Properties predicted by machine learning for known or invented materials

When orthorhombic B10Eu2Ni (space group Pbam) is calculated with ML-r²SCAN, the bulk modulus B is 170 GPa.
When orthorhombic Pt3Sc2Y3 (space group Pmmm) is calculated with ML-r²SCAN, the bulk modulus B is 93 GPa.
We ran ML-r²SCAN on hexagonal Cu2F7Y (space group P6_322) and found that its bulk modulus B is 80 GPa.
We ran ML-r²SCAN on Ca2PtGe3 (space group Fddd) and found that its bulk modulus B is 69 GPa.
We ran ML-r²SCAN on TiPt6Al (space group P222) and found that its bulk modulus B is 251 GPa.
We ran ML-r²SCAN on hexagonal PTe2Ti6 (space group P-62m) and found that its bulk modulus B is 127 GPa.
When Ca2FeNiSi4 (space group Amm2) is calculated with ML-r²SCAN, the bulk modulus B is 89 GPa.
When monoclinic HfO8Te2 (space group C2/m) is calculated with ML-r2SCAN+rVV10, the bulk modulus B is 77 GPa.
We ran ML-r²SCAN on monoclinic Co2In5Ti4 (space group P2/m) and found that its bulk modulus B is 103 GPa.
When rhombohedral O6Sc3V (space group R-3) is calculated with ML-r2SCAN+U, the bulk modulus B is 185 GPa.
We ran ML-r²SCAN on tetragonal CuNi5Si (space group P4/mmm) and found that its bulk modulus B is 201 GPa.
We ran ML-r²SCAN on Ca2BaF8 (space group C2/m) and found that its bulk modulus B is 66 GPa.
When CaY2Si2O7F2 (space group P-1) is calculated with ML-r²SCAN, the bulk modulus B is 117 GPa.
When La8Mg3AlCuAg3 (space group I-4m2) is calculated with ML-r²SCAN, the bulk modulus B is 42 GPa.
When tetragonal C6Ge2Nb4Pb3SnZr8 (space group P4/mmm) is calculated with ML-r²SCAN, the bulk modulus B is 108 GPa.
We ran ML-r²SCAN on Sr2ScO4 (space group I4/mmm) and found that its bulk modulus B is 111 GPa.
When tetragonal AuFeMnTa (space group I4/mcm) is calculated with ML-r²SCAN, the bulk modulus B is 161 GPa.
We ran ML-r2SCAN+U on cubic Ni2Sb4Sc (space group Fd-3m) and found that its bulk modulus B is 86 GPa.
We ran ML-r2SCAN+U+rVV10 on K3AgMnCl6 (space group R-3c) and found that its bulk modulus B is 28 GPa.
We ran ML-r²SCAN on monoclinic N6Sn5Zr (space group C2/m) and found that its bulk modulus B is 123 GPa.
We ran ML-r2SCAN+rVV10 on triclinic C9H6O8Pb2 (space group P-1) and found that its bulk modulus B is 24 GPa.
We ran ML-r²SCAN on monoclinic Ca2H2O24Si8Zn5 (space group C2/m) and found that its bulk modulus B is 73 GPa.
We ran ML-r²SCAN on orthorhombic Co5Sb3Y (space group Pnma) and found that its bulk modulus B is 114 GPa.
We ran ML-r2SCAN+rVV10 on Ca3ScSb5 (space group P63/mcm) and found that its bulk modulus B is 47 GPa.
When tetragonal HoIr2P2 (space group I4/mmm) is calculated with ML-r²SCAN, the bulk modulus B is 204 GPa.
We ran ML-r²SCAN on monoclinic B4PSTi6V6 (space group C2) and found that its bulk modulus B is 207 GPa.
When monoclinic ordered ZrGe0.25Sn0.75 (space group Pm) is calculated with ML-r²SCAN, the bulk modulus B is 109 GPa.
When tetragonal CuPS4Sr (space group I-4) is calculated with ML-r2SCAN+rVV10, the bulk modulus B is 29 GPa.
When monoclinic CuLi2O4Ti (space group Pc) is calculated with ML-r²SCAN, the bulk modulus B is 87 GPa.
We ran ML-r²SCAN on SnZr3Ti (space group C2/m) and found that its bulk modulus B is 100 GPa.
When trigonal Si2V5Zn (space group P-3m1) is calculated with ML-r²SCAN, the bulk modulus B is 176 GPa.
We ran ML-r²SCAN on Sc3Ni8Cu (space group R3m) and found that its bulk modulus B is 164 GPa.